a-SiO2/a-HfO2 (oxide layer: 75% Ga + 25% Zr)
functional: ML-DFT (r2SCAN)
remark: a learned potential made the glass; this method failed a lab check; the HfO2 is largely crystalline
ΔVt: 0.078 V

a-SiO2/a-HfO2 (oxide layer: 75% Cs + 25% Ca)
functional: ML-DFT (r2SCAN)
remark: a learned potential made the glass; this method failed a lab check; the HfO2 is largely crystalline
ΔVt: -1.981 V

a-SiO2/a-HfO2 (oxide layer: 75% Gd + 25% Sn)
functional: ML-DFT (r2SCAN)
remark: a learned potential made the glass; this method failed a lab check; the HfO2 is largely crystalline
ΔVt: -0.359 V

amorphous SiO2/HfO2 with an oxide layer of 75% Cs and 25% Sc
functional: ML-DFT (r2SCAN)
remark: a learned potential made the glass; this method failed a lab check; the HfO2 is largely crystalline
ΔVt: -1.746 V

a-SiO2/a-HfO2 (oxide layer: 50% Nd + 50% Ge)
functional: ML-DFT (r2SCAN)
remark: a learned potential made the glass; this method failed a lab check; the HfO2 is largely crystalline
ΔVt: -0.319 V

a-SiO2/a-HfO2 (oxide layer: 50% Ac + 50% Zr)
functional: ML-DFT (r2SCAN)
remark: a learned potential made the glass; this method failed a lab check; the HfO2 is largely crystalline
ΔVt: -0.408 V

a-SiO2/a-HfO2 (oxide layer: 75% Ge + 25% Sc)
functional: ML-DFT (r2SCAN)
remark: a learned potential made the glass; this method failed a lab check; the HfO2 is largely crystalline
ΔVt: -0.074 V

a-SiO2/a-HfO2 (oxide layer: 75% Y + 25% Li)
functional: ML-DFT (r2SCAN)
remark: a learned potential made the glass; this method failed a lab check; the HfO2 is largely crystalline
ΔVt: -0.562 V